Within ML-r2SCAN, a film of CoW on a-SiO2 (remark: a learned potential made the glass) is found to have a rigid work of separation of 1.4 J/m².
Within ML-r2SCAN, a film of NbTa on a-HfO2 (remark: a learned potential made the glass) is found to have a rigid work of separation of 3.2 J/m².
a film of PtZn on a-ZrO2 was studied in ML-r2SCAN (remark: a learned potential made the glass), where its rigid work of separation equals 1.4 J/m².
Within ML-r2SCAN, a film of crystalline NiRh on a-ZrO2 (remark: a learned potential made the glass) is found to have a rigid work of separation of 1.5 J/m².
a film of crystalline Hf3AlC4 on a-Al2O3 was studied in ML-r2SCAN (remark: a learned potential made the glass), where its rigid work of separation equals 3.0 J/m².
a film of largely disordered Cu3Zr on a-ZrO2 was studied in ML-r2SCAN (remark: a learned potential made the glass), where its rigid work of separation equals 3.3 J/m².
a film of crystalline trinickel aluminide on a-Al2O3 was studied in ML-r2SCAN (remark: a learned potential made the glass), where its rigid work of separation equals 1.5 J/m².
Within ML-r2SCAN, crystalline V3MoC4 on amorphous Al2O3 (remark: a learned potential made the glass) is found to have a rigid work of separation of 0.8 J/m².
Within ML-r2SCAN, a film of largely disordered AlBa on a-Al2O3 (remark: a learned potential made the glass) is found to have a rigid work of separation of 2.1 J/m².
a film of triiron aluminide on a-HfO2 was studied in ML-r2SCAN (remark: a learned potential made the glass), where its rigid work of separation equals 2.3 J/m².
a film of crystalline Rh3Pt on a-HfSiO4, with 4.5 interfacial O atoms per nm² was studied in ML-r2SCAN (remark: a learned potential made the glass), where its rigid work of separation equals 1.0 J/m².
crystalline WZr on amorphous HfSiO4 was studied in ML-r2SCAN (remark: a learned potential made the glass), where its rigid work of separation equals 2.8 J/m².